{"formula": "tetragonal AlTi4N5", "sg": "I4/mmm", "xc": "ML-r²SCAN", "lowest bare plasma energy over all polarisations [eV]": 4.61}
{"formula": "monoclinic Ta3V6Ga8Sn4", "sg": "Cm", "xc": "ML-r2SCAN+rVV10", "saturation magnetization [T]": 0.003}